# Estimates from a network trained on simulations for known or invented materials (not simulated directly)

[ML-r2SCAN] M-type HoTaO₄, 300 K: lattice thermal conductivity in 100 nm grains = 4.2 W/(m K)